Surrogate-model predictions

the Hf(0001)/YPO<sub>4</sub>(110) interface was studied in surrogate r²SCAN+rVV10 (remark: this method failed a lab check: work of separation), where its work of separation (WoS) equals 1.5 J/m².